Estimated by a model fitted to DFT

Crystal & Space group & System & Theory & Remark & Result \\
\hline
monoclinic HfO2 & - & W_Hf-Fe_i complex & surrogate HSE06 & shallow levels aren't counted & transition level above valence band (-2/-3) 5.47 eV \\
4H-SiC & - & one B atom in place of a host Si atom with a single Sc atom replacing C as its nearest neighbour & estimated HSE06 & - & stabilization energy of the pair in B_Si(-1) + Sc_C(0) → B_Si–Sc_C(-1) 1.64 eV \\
α-quartz SiO2 & - & substitutional N on the O site adjacent to a single O interstitial & ML-estimated HSE06 & shallow levels aren't counted & position of the +2/+1 level above the VBM 0.43 eV \\
monoclinic ZrO2 & P21/c & Cr_i-O_i complex & estimated HSE06 & shallow levels aren't counted & charge transition level (+3/+1) below the conduction band minimum 3.5 eV \\
rutile SnO2 & - & S interstitial, q = 0 & ML-predicted HSE06 & - & migration barrier 0.75 eV \\
beta-Ga2O3 & C2/m & Mn on Ga's site next to interstitial vanadium (V, which isn't a vacancy) & ML-HSE & shallow levels aren't counted & (+/0) donor level above the valence band 3.66 eV \\
α-Al2O3 & R-3c & N on O's site next to interstitial vanadium (V, which isn't a vacancy) & ML-HSE & - & complex binding energy for (N_O-vanadiumᵢ) (q = 0) from N_O (q = -1) + vanadiumᵢ (q = +1) (> 0 is attractive) 1.15 eV \\
In2O3 & - & Fe_i carrying total charge +1, bixbyite & ML-r2SCAN & - & rate-limiting migration barrier 0.57 eV \\
diamond & - & -1 state of Y on the C site paired with a C vacancy & ML-predicted r2SCAN & - & long-range migration barrier 9.09 eV \\
crystalline InGaZnO4, with Ga and Zn ordered in rows & - & interstitial Sr atom in charge state +2 & ML-estimated HSE06 & - & diffusion barrier 1.29 eV \\
zinc-blende GaAs & - & substitutional silicon on the arsenic sublattice beside phosphorus in place of one gallium atom & estimated HSE06 & - & binding energy (Fermi level at the conduction band's bottom) 0.44 eV \\
ZnS & F-43m & interstitial Br in charge state +3, zinc-blende & surrogate HSE06 & - & migration energy 1.12 eV \\